Values estimated by a neural network (not simulated directly)

Formula, Method, Remark, Result
InP/ZnSe0.75Te0.25 on Si0.5625Ge0.4375(001), ML-HSE06 + SOC, this method failed a lab check, valence band discontinuity ΔEv (positive if higher in InP) 0.14 eV
Ge0.875Sn0.125/Hg0.375Zn0.625S on GaAs(110), ML-HSE06 + SOC, this method failed a lab check, valence band discontinuity ΔEv (positive if higher in Ge0.875Sn0.125) 1.82 eV
"interface of GaP0.75As0.25 with Ga0.125Al0.875As, strained to GaAs (001)", ML-HSE06 + SOC, this method failed a lab check, valence band discontinuity ΔEv (positive if higher in GaAs0.25P0.75) 0.31 eV
In0.375Ga0.625As0.6875Sb0.3125/AlAs0.4375Sb0.5625 on InAs(001), ML-HSE06 + SOC, this method failed a lab check, valence band discontinuity ΔEv (positive if higher in In0.375Ga0.625As0.6875Sb0.3125) 0.35 eV
"interface of AlSb with ZnSe, strained to Zn0.875Cd0.125Se (001)", ML-HSE06 + SOC, this method failed a lab check, valence band discontinuity ΔEv (positive if higher in AlSb) 1.65 eV
"interface of Al0.8125Ga0.1875As0.5P0.5 with Ga0.75In0.25As, strained to GaAs (001)", ML-HSE06 + SOC, this method failed a lab check, valence band discontinuity ΔEv (positive if higher in Al0.8125Ga0.1875As0.5P0.5) -0.74 eV
"interface of In0.5Al0.3125Ga0.1875As with GaP0.375As0.625, strained to In0.75Al0.25As (001)", ML-HSE06 + SOC, this method failed a lab check, valence band discontinuity ΔEv (positive if higher in In0.5Al0.3125Ga0.1875As) -0.29 eV
"interface of InP with ZnTe0.3125Se0.6875, strained to Si0.3125Ge0.6875 (001)", ML-HSE06 + SOC, this method failed a lab check, valence band discontinuity ΔEv (positive if higher in InP) 0.03 eV
"interface of In0.375Al0.125Ga0.5As0.375P0.625 with Al0.4375Ga0.5625As0.9375Sb0.0625, strained to GaAs (001)", ML-HSE06 + SOC, this method failed a lab check, valence band discontinuity ΔEv (positive if higher in In0.375Al0.125Ga0.5As0.375P0.625) -0.20 eV
In0.5Ga0.5P/In0.1875Al0.75Ga0.0625As0.6875Sb0.3125 on InP(001), ML-HSE06 + SOC, this method failed a lab check, valence band discontinuity ΔEv (positive if higher in In0.5Ga0.5P) -0.24 eV
"interface of MgSe0.9375S0.0625 with Al0.5625In0.4375As, strained to InP (001)", ML-HSE06 + SOC, this method failed a lab check, valence band discontinuity ΔEv (positive if higher in MgS0.0625Se0.9375) -1.62 eV
"interface of Ge0.65625Si0.34375 with Si0.875Ge0.09375Sn0.03125, strained to Ge (110)", ML-HSE06 + SOC, this method failed a lab check, valence band discontinuity ΔEv (positive if higher in Si0.34375Ge0.65625) 0.25 eV